Machine-learning estimates, not calculations

[ML-estimated r2SCAN+rVV10] I4/mmm Mn2Au(110) on P6/mmm TaB2(10-11): work of interfacial separation = 2.91 J m-2
[ML-estimated r2SCAN+rVV10] Fm-3m Fe3Al(100) on Im-3m Ta(110): work of interfacial separation = 4.33 J m-2
[ML-estimated r2SCAN+rVV10] interface between Na(110) and CaMoO₄(001) (remark: this method failed a lab check: a work of adhesion's change between two substrates): work of separation (WoS) = 0.6 J m-2
[ML-estimated r2SCAN+rVV10] cubic GaP(110) on an orthorhombic RuAs₂(010) substrate: work of interfacial separation = 1.74 J m-2
[ML-estimated r2SCAN+rVV10] orthorhombic FeAl₆(111) on a hexagonal NbSi₂(101̄0) substrate: work of interfacial separation = 2.91 J m-2
[ML-estimated r2SCAN+rVV10] trigonal SrZn₂P₂(0001) on a trigonal La₂O₃(0001) substrate: work of interfacial separation = 1.51 J m-2
[ML-estimated r2SCAN+rVV10] hexagonal Mg(0001) on a hexagonal NdGa₂(0001) substrate: work of interfacial separation = 1.73 J m-2
[ML-estimated r2SCAN+rVV10] interface between Ag(001) and Ti-terminated Ti₃SiC₂(0001) (remark: this method has passed no lab check, and failed one on pairs that react): work of separation (WoS) = 3.29 J m-2
[ML-estimated r2SCAN+rVV10] cubic CoAl(110) on a cubic YPt₂(111) substrate: work of interfacial separation = 3.42 J m-2
[ML-estimated r2SCAN+rVV10] Cmcm Y3Ge4(001) on Im-3m W(100): work of interfacial separation = 3.46 J m-2
[ML-estimated r2SCAN+rVV10] cubic Pd(110) on a monoclinic Nb₂Se₃(101̄) substrate: work of interfacial separation = 1.76 J m-2
[ML-estimated r2SCAN+rVV10] tetragonal NbRu(101) on a tetragonal ZrH₂(112) substrate: work of interfacial separation = 2.93 J m-2
[ML-estimated r2SCAN+rVV10] Fm-3m Cu(111) on Cc Cu2GeS3(010) (remark: this method failed a lab check: work of separation): work of interfacial separation = 1.59 J m-2
[ML-estimated r2SCAN+rVV10] cubic ScF₃(110) on a trigonal CaMg₂Sb₂(0001) substrate: work of interfacial separation = 0.75 J m-2
[ML-estimated r2SCAN+rVV10] hexagonal ZrTe(101̄0) on a cubic TlCl(100) substrate (remark: this method failed a lab check: work of separation): work of interfacial separation = 0.29 J m-2
[ML-estimated r2SCAN+rVV10] cubic Cu₁₅Si₄(100) on a tetragonal ThOTe(001) substrate (remark: this method failed a lab check: work of separation): work of interfacial separation = 0.8 J m-2
[ML-estimated r2SCAN+rVV10] cubic Mo(110) on a hexagonal MgB₂(101̄0) substrate: work of interfacial separation = 5.23 J m-2
[ML-estimated r2SCAN+rVV10] P4/mmm Sr2Nb5O9(001) on R-3m Cs2O(10-14) (remark: this method failed a lab check: work of separation): work of interfacial separation = 1.83 J m-2
[ML-estimated r2SCAN+rVV10] cubic ZrIr₃(100) on a tetragonal BaNb₇O₉(001) substrate: work of interfacial separation = 2.03 J m-2
[ML-estimated r2SCAN+rVV10] orthorhombic RuB₂(001) on an orthorhombic FeAs₂(101) substrate (remark: this method failed a lab check: work of separation): work of interfacial separation = 2.67 J m-2
[ML-estimated r2SCAN+rVV10] hexagonal Os(0001) on a trigonal La₂O₃(0001) substrate (remark: this method failed a lab check: work of separation): work of interfacial separation = 1.22 J m-2
[ML-estimated r2SCAN+rVV10] Im-3m K(111) on Fd-3m Si(111) (remark: this method failed a lab check: work of separation): work of interfacial separation = 1.37 J m-2
[ML-estimated r2SCAN+rVV10] interface between CuAu(101) and O-terminated PdCoO₂(0001) (remark: this method has passed no lab check, and failed one on pairs that react): work of separation (WoS) = 2.68 J m-2
[ML-estimated r2SCAN+rVV10] tetragonal Hf₃Si₂(100) on a tetragonal Pd₄S(110) substrate: work of interfacial separation = 5.28 J m-2
[ML-estimated r2SCAN+rVV10] trigonal Mg₃Nb₆O₁₁(0001) on a cubic Cu₂O(111) substrate: work of interfacial separation = 1.58 J m-2
[ML-estimated r2SCAN+rVV10] C2/m Ga4GeO8(20-1) on Pnnm OsP2(010): work of interfacial separation = 1.06 J m-2
[ML-estimated r2SCAN+rVV10] orthorhombic SrRuO₃(010) on a tetragonal CuAu(101) substrate: work of interfacial separation = 1.77 J m-2
[ML-estimated r2SCAN+rVV10] P4/nmm HfSiS(001) on P213 PdGa(111): work of interfacial separation = 1.13 J m-2
[ML-estimated r2SCAN+rVV10] tetragonal Ir₃Si(001) on a rhombohedral Sb(0001) substrate: work of interfacial separation = 2.09 J m-2
[ML-estimated r2SCAN+rVV10] hexagonal CaAgP(0001) on a cubic K₂PdCl₆(111) substrate: work of interfacial separation = 1.51 J m-2
[ML-estimated r2SCAN+rVV10] interface between Pb(001) and ZnAl₂O₄(001) (remark: this method failed a lab check: a work of adhesion's change between two substrates): work of separation (WoS) = 0.41 J m-2
[ML-estimated r2SCAN+rVV10] Fm-3m Pt(111) on Pm-3m MgPd(111): work of interfacial separation = 3.48 J m-2